Estimates for ideal, clean interfaces

Compound & Method & W$_{sep}$ [J/m2] \\
\hline
Im-3m Cr(100) on P-6m2 NbN(10-10) & ML-r2SCAN+rVV10 & 4.3 \\
I4/mmm Ba2ZnN2(001) on C2/c Ba2ZnO3(001) & ML-r2SCAN+rVV10 & 0.8 \\